Surrogate-model predictions

| Crystal | Theory | Remark | Result |
|---|---|---|---|
| Ni(111) in contact with ZrSiO$_{4}$(100) (zircon type) | ML-r²SCAN+rVV10 | this method failed a lab check: a work of adhesion's change between two substrates | interface separation energy 1.1 J m-2 |
| film of Cmce Ga(111) on P-6m2 NbN(10-10) | ML-r²SCAN+rVV10 | - | work of separation per unit area 1.6 J m-2 |
| film of Pm-3m BaNbO$_{3}$(100) on Pnnm OsSb$_{2}$(010) | ML-r²SCAN+rVV10 | this method failed a lab check: work of separation | work of separation per unit area 1.2 J m-2 |
| film of I4/mmm Ba$_{3}$In$_{2}$O$_{6}$(001) on P6$_{3}$mc CdS(10-10) | ML-r²SCAN+rVV10 | - | work of separation per unit area 0.7 J m-2 |
| film of Fm-3m Pd(110) on Pnma BaBr$_{2}$(101) | ML-r²SCAN+rVV10 | this method failed a lab check: work of separation | work of separation per unit area 0.9 J m-2 |
| film of P6$_{3}$/mmc Zr$_{3}$Al$_{3}$C$_{5}$(0001) on Fm-3m NaCl(100) | ML-r²SCAN+rVV10 | this method failed a lab check: work of separation | work of separation per unit area 0.4 J m-2 |
| P-3m1 PtSe2(0001) on C2/m Nb2Se(001) | ML-r²SCAN+rVV10 | - | work of separation per unit area 0.8 J m-2 |
| I4/mcm Ta2Ni(110) on P63mc BeO(11-20) | ML-r²SCAN+rVV10 | this method failed a lab check: work of separation | work of separation per unit area 1.6 J m-2 |
| film of Pm-3m VIr$_{3}$(111) on Pca2$_{1}$ Bi$_{2}$MoO$_{6}$(120) | ML-r²SCAN+rVV10 | this method failed a lab check: work of separation | work of separation per unit area 1.8 J m-2 |
| film of R-3m Cs$_{2}$O(0001) on Fm-3m K$_{2}$Se(111) | ML-r²SCAN+rVV10 | - | work of separation per unit area 0.1 J m-2 |
| film of I4$_{1}$/amd Sn(100) on P6$_{3}$mc InN(11-20) | ML-r²SCAN+rVV10 | this method failed a lab check: work of separation | work of separation per unit area 1.6 J m-2 |
| La(001) in contact with ZrO2-terminated BaZrO$_{3}$(001) (cubic perovskite type) | ML-r²SCAN+rVV10 | this method failed a lab check: a work of adhesion's change between two substrates | interface separation energy 1.7 J m-2 |
| film of Fm-3m Au(110) on Pnma IrSi(010) | ML-r²SCAN+rVV10 | - | work of separation per unit area 2.6 J m-2 |
| film of I4/mmm NbGa$_{3}$(001) on I4$_{1}$/a BaMoO$_{4}$(001) | ML-r²SCAN+rVV10 | this method failed a lab check: work of separation | work of separation per unit area 1.2 J m-2 |
| film of C2/c ZnSiO$_{3}$(110) on P6$_{3}$mc CdS(11-20) | ML-r²SCAN+rVV10 | - | work of separation per unit area 0.6 J m-2 |
| Pm-3m MgAg(100) on Pm-3m BaMoO3(100) | ML-r²SCAN+rVV10 | - | work of separation per unit area 1.7 J m-2 |
| film of P4$_{2}$/mnm SnO$_{2}$(110) on I4/m Ga$_{2}$Te$_{5}$(100) | ML-r²SCAN+rVV10 | - | work of separation per unit area 0.5 J m-2 |
| film of Fd-3m LaMg$_{2}$(110) on P6$_{3}$/mmc Zr$_{2}$InN(0001) | ML-r²SCAN+rVV10 | - | work of separation per unit area 2.4 J m-2 |
| Ba(110) in contact with WSi$_{2}$(001) (molybdenum disilicide type) | ML-r²SCAN+rVV10 | this method has passed no lab check, and failed one on pairs that react | interface separation energy 2.3 J m-2 |
| Bi(0001) in contact with C-terminated WC(0001) (tungsten carbide type) | ML-r²SCAN+rVV10 | this method has passed no lab check, and failed one on pairs that react | interface separation energy 1.5 J m-2 |
| film of P6$_{3}$/mmc AgCoO$_{2}$(0001) on R-3c InF$_{3}$(0001) | ML-r²SCAN+rVV10 | - | work of separation per unit area 1 J m-2 |
| Fm-3m LaS(100) on I4/mcm Hf2Ge(211) | ML-r²SCAN+rVV10 | - | work of separation per unit area 1.5 J m-2 |
| film of Cmcm ZrSi$_{2}$(010) on I4/mmm TiGa$_{3}$(001) | ML-r²SCAN+rVV10 | - | work of separation per unit area 4.3 J m-2 |
| Pm-3m AuZn(110) on Cmmm Ta5B6(010) | ML-r²SCAN+rVV10 | - | work of separation per unit area 3.1 J m-2 |